Machine-learning estimates for materials that may not exist (not first-principles results):

1. amorphous Y67Zr22Si11 oxide: ML-r²SCAN+rVV10 (remark: a learned potential made the glass) formation energy E_f -3.73 eV per atom
2. Ba2 Ir1 La1 O6 [P42/m, #84]: ML-DFT-r2SCAN shear modulus G 41.5 GPa